{"compound": "BaWO4(001) (I4_1/a)/Mg2Si(110) (Fm-3m)", "method": "ML-r²SCAN+rVV10 with HSE06 band edges", "Ev(film) - Ev(substrate) [eV]": -5.06}
{"compound": "CuLa3S7Sn", "space_group": "P6_3", "system": "N at the Sn position (N_Sn)", "method": "ML-HSE06", "remark": "further charges may be stable", "transition level ε(0/+) measured from the VBM [eV]": 1.14}
{"compound": "non-crystalline Ge–Te–Se–S (23 at.% Ge, 30 at.% Te, 7 at.% Se and 40 at.% S)", "method": "ML-r²SCAN+rVV10", "remark": "a learned potential made the glass", "formation energy relative to the pure elements [eV per atom]": -0.14}
{"compound": "Sc5Ga2Te2", "space_group": "Cmce", "method": "ML-r²SCAN", "rigidity modulus [GPa]": 40.8}
{"compound": "BaB2O4", "space_group": "Pbcn", "method": "ML-DD-r²SCANH with spin-orbit coupling", "predicted band gap [eV]": 8.77}
{"compound": "Ba3WO6", "space_group": "P21", "method": "ML-r²SCAN", "electron band mass [m_e]": 1.33}
{"compound": "Y3CuGeS7", "space_group": "P63", "method": "ML-HSE06", "predicted band gap [eV]": 2.79}
{"compound": "IrKO6Si2", "space_group": "C2/c", "system": "(11-1) surface", "method": "ML-r²SCAN", "γ_surf [J m⁻²]": 1.20}
{"compound": "β-Al0.25In0.5Ga1.25O3/β-Al1.5Ga0.5O3 on β-Al0.25In0.5Ga1.25O3(010)", "method": "an ML model of a dielectric-dependent hybrid + spin-orbit coupling", "remark": "this method failed a lab check", "Ec(second layer) - Ec(first layer) [eV]": 1.50}
{"compound": "Cr(110) on top of Sr-terminated SrHfO3(101) (orthorhombic perovskite structure)", "method": "ML-r²SCAN+rVV10 with HSE06 band edges", "Schottky barrier height for electrons [eV]": 1.87}
{"compound": "BiO8V3", "space_group": "P2_1/m", "system": "(10-1) surface", "method": "ML-r²SCAN+U", "valence band maximum below the vacuum level [eV]": 5.50}
{"compound": "dicalcium stannide", "space_group": "Fm-3m", "system": "(111) surface", "method": "ML-r²SCAN", "valence band maximum below the vacuum level [eV]": 2.97}
{"compound": "AuBa2Ga5", "space_group": "Cmcm", "method": "ML-r²SCAN", "predicted band gap [eV]": 0.00}
{"compound": "Au2CoLi5MgO10Sc", "space_group": "C2", "system": "(11-1) surface", "method": "ML-r²SCAN", "γ_surf [J m⁻²]": 1.03}
{"compound": "BaCa2Ni9", "space_group": "R-3m", "method": "ML-r²SCAN", "plasma energy [eV]": 2.69}
{"compound": "Y2Pd2O7", "space_group": "Fd-3m", "system": "at 300 K", "method": "ML-r²SCAN", "phonon thermal conductivity of the isotopically pure crystal [W/(m·K)]": 15.5}
{"compound": "Cu(111)/monolayer ZrS2", "method": "ML-r²SCAN+rVV10 with HSE06 band edges", "remark": "this method failed a lab check", "Schottky barrier height for electrons [eV]": 0.33}
{"compound": "amorphous Sb71Sc29 oxide", "method": "an ML model of a learned potential", "mass density [g/cm^3]": 4.31}
{"compound": "CuF7KZr", "space_group": "Cmcm", "system": "diffusion of interstitial F, ion charge: 2, path: the easiest", "method": "ML-r²SCAN on a learned potential's paths", "migration energy barrier [eV]": 0.51}
{"compound": "Cl5KMnPb", "space_group": "C2/c", "system": "(001) surface", "method": "ML-r²SCAN+U", "γ_surf [J m⁻²]": 0.16}
{"compound": "interface of β-Al1.25In0.5Ga0.25O3 with β-AlIn0.25Ga0.75O3, pseudomorphic on β-Al0.75Ga1.25O3(001)", "method": "an ML model of a dielectric-dependent hybrid + spin-orbit coupling", "remark": "this method failed a lab check", "Ec(second layer) - Ec(first layer) [eV]": 0.15}
{"compound": "bilayer SiTe2", "method": "ML-r²SCAN+rVV10", "remark": "this method failed a lab check", "work of separation [J m⁻²]": 0.296}
{"compound": "amorphous HfO2 covered by LaTl", "method": "ML-r²SCAN", "remark": "a learned potential made the glass", "work of separation W_sep without relaxation [J m⁻²]": 2.63}
{"compound": "non-crystalline zirconium tungsten oxide (W/(Zr+W) = 0.43)", "method": "ML-r²SCAN+rVV10", "remark": "a learned potential made the glass", "mass density [g/cm^3]": 5.70}
{"compound": "ZrNi4Zn3", "space_group": "Pmma", "system": "(012) surface", "method": "ML-r²SCAN", "electron work function [eV]": 4.36}
{"compound": "SnSe2(0001) (P-3m1)/SnWO4(010) (Pnna), fit 3", "method": "ML-r²SCAN+rVV10 with HSE06 band edges", "Ev(film) - Ev(substrate) [eV]": -0.47}
{"compound": "BaMg4S5", "space_group": "R3m", "system": "(02-21) surface", "method": "ML-r²SCAN", "valence band maximum below the vacuum level [eV]": 5.10}
{"compound": "a-Fe–Co–Nb–B (55 at.% Fe, 31 at.% Co, 8 at.% Nb and 6 at.% B)", "method": "ML-r²SCAN", "remark": "a learned potential made the glass", "formation energy relative to the pure elements [eV per atom]": 0.08}
{"compound": "AuInLa3Sn6", "space_group": "C2", "method": "ML-r²SCAN", "plasma energy [eV]": 3.04}
{"compound": "amorphous HfSiO4 covered by largely disordered Nb3Zr", "method": "ML-r²SCAN", "remark": "a learned potential made the glass", "work of separation W_sep without relaxation [J m⁻²]": 2.68}
{"compound": "Na2Be5O6", "space_group": "P-4m2", "method": "ML-r²SCAN", "E_f [eV per atom]": -2.59}
{"compound": "amorphous Hf68Na16Ti16 oxynitride with 32% N", "method": "ML-r²SCAN+rVV10", "remark": "a learned potential made the glass", "mass density [g/cm^3]": 8.11}